Estimated by a model fitted to DFT

Task: estimate the ML-estimated r2SCAN+rVV10 result for ZrN(100) on NdS(100).
Answer: ideal work of separation 1.09 J/m^2

Task: estimate the ML-estimated r2SCAN+rVV10 result for I4/m Ga2Te5(101) on Pnma Sr2Sn(001).
Answer: ideal work of separation 1.22 J/m^2

Task: estimate the ML-estimated r2SCAN+rVV10 result for MgS(100) on AuBr(001).
Answer: ideal work of separation 0.2 J/m^2

Q: What does ML-estimated r2SCAN+rVV10 give for Ti3AlC(110) on LaZn(110)?
A: The ideal work of separation is 2.78 J/m^2.

Task: estimate the ML-estimated r2SCAN+rVV10 result for the NiAl(110)–BN(0001) (layered boron nitride type) interface (remark: this method failed its lab check).
Answer: ideal work of separation 0.32 J/m^2

Task: estimate the ML-estimated r2SCAN+rVV10 result for RuSb2(101) on Mg3NF3(100).
Answer: ideal work of separation 0.83 J/m^2

Q: What does ML-estimated r2SCAN+rVV10 give for ZrSe3(001) on Cu2ZnSnS4(001)?
A: The ideal work of separation is 0.4 J/m^2.

Q: What does ML-estimated r2SCAN+rVV10 give for Sc5Ge3(0001) on Th2N2Te(101) (remark: this method failed a lab check: work of separation)?
A: The ideal work of separation is 1.88 J/m^2.